compound, space group, system, method, remark, formation energy with Fermi level at valence band top (charge 0) [eV]
AgCu2NS4, #31, "Ag_i, in the growth that favours it most", ML-r2SCAN with HSE06 band edges, further charges may be stable, 2.0
Ta2Pd3S8, #55, "neodymium on the palladium site, growth conditions most conducive to defect formation", ML-r2SCAN with HSE06 band edges, further charges may be stable, 2.5
Ag2Ga2SeS3, #5, "Cr_Ga, in the growth that favours it most", ML-r2SCAN with HSE06 band edges, further charges may be stable, 1.2
Sc-Au-Sn compound ScAuSn, #216, "Ba_Au, in the growth that favours it most", ML-r2SCAN with HSE06 band edges, further charges may be stable, 5.6
AgGeSiAs3, #8, "As_Si, in the growth that favours it most", ML-r2SCAN with HSE06 band edges, further charges may be stable, 0.9
ordered Ga0.875In0.125As, #216, "Ge_Ga, in the growth that favours it most", ML-r2SCAN with HSE06 band edges, further charges may be stable, 0.7
Al2SiO5, Pnnm, "interstitial O, in the growth that favours it most", ML-r2SCAN with HSE06 band edges, further charges may be stable, 3.3
Sb2S3, #62, "O_S, in the growth that favours it most", ML-r2SCAN+rVV10 with HSE06 band edges, further charges may be stable, 0.5
RbErO2 (rubidium erbium oxide), #166, "Mg_Rb, in the growth that favours it most", ML-r2SCAN with HSE06 band edges, further charges may be stable, 3.0
CuGa3As2Te2, P-4m2, "Zn on Ga's site, in the growth that favours it most", ML-r2SCAN+rVV10 with HSE06 band edges, further charges may be stable, 0.3
Ca3Cu3P4 (calcium copper phosphide), #220, "V_Cu, in the growth that favours it most", ML-r2SCAN with HSE06 band edges, further charges may be stable, 0.7
MgSiO3, #15, "C_Si, in the growth that favours it most", ML-r2SCAN with HSE06 band edges, further charges may be stable, 2.0
LiCdZnInTe4, #82, "Cd_Li, in the growth that favours it most", ML-r2SCAN with HSE06 band edges, further charges may be stable, 1.0
CdZn3Se4, P-43m, "interstitial Se, in the growth that favours it most", ML-r2SCAN with HSE06 band edges, further charges may be stable, 2.0
ordered Zn0.5Hg0.5Se, #115, "Se_Hg, in the growth that favours it most", ML-r2SCAN+rVV10 with HSE06 band edges, further charges may be stable, 1.3
Mg3SiSn3Hg9O20, #215, "Si_i, in the growth that favours it most", ML-r2SCAN with HSE06 band edges, further charges may be stable, 4.8